Estimates from a network trained on simulations for possibly hypothetical materials.

Formula  Space group  Case  Theory  Close anti-site pair energy [eV]
EuSc2Se4  Pnma, No. 62  single Sc ↔ Eu site swap, charge: 0  ML-r2SCAN meta-GGA  1.86
NiRh3  I4/mmm, No. 139  single Rh ↔ Ni site swap, charge: 0  ML-r2SCAN meta-GGA  0.01
Sc3Au4Ga4  Immm, No. 71  single Sc ↔ Au site swap, charge: 0  ML-r2SCAN meta-GGA  1.89
SrCdSn7Au6  I-42m, No. 121  single Sr ↔ Sn site swap, charge: 0  ML-r2SCAN meta-GGA  0.86
TaV3P4  Pm-3m, No. 221  single Ta ↔ V site swap, charge: 0  ML-r2SCAN meta-GGA  0.28
Ba2PbIrO6  I4/m, No. 87  single Ir ↔ Pb site swap, charge: 0  ML-r2SCAN meta-GGA  1.55
La4AlInO9  P4_32_12, No. 96  single Al ↔ La site swap, charge: 0  ML-r2SCAN meta-GGA  3.20
VNb3  Fm-3m, No. 225  single V ↔ Nb site swap, charge: 0  ML-r2SCAN meta-GGA  -0.14
Sr2Pd4CuSb3  P-4m2, No. 115  single Cu ↔ Pd site swap, charge: 0  ML-r2SCAN meta-GGA  0.20
Sm3Si2B12  Cmmm, No. 65  single B ↔ Si site swap, charge: 0  ML-r2SCAN meta-GGA  2.29
SnTiAs2  P4/mmm, No. 123  single Ti ↔ Sn site swap, charge: 0  ML-r2SCAN meta-GGA  0.34
In6Ir2Ag  Immm, No. 71  single Ag ↔ Ir site swap, charge: 0  ML-r2SCAN meta-GGA  0.28
MgRh2  Pnma  Mg and Rh on each other's sites, charge: 0  ML-r2SCAN meta-GGA  0.73
ScNi2Sn  Fm-3m  Ni and Sc on each other's sites, charge: 0  ML-r2SCAN meta-GGA  2.21
Hf3SiN4  Pm-3m  Si and Hf on each other's sites, charge: 0  ML-r2SCAN meta-GGA  -0.15
InAs  P-6m2, No. 187  single As ↔ In site swap, charge: 0  ML-r2SCAN meta-GGA  2.66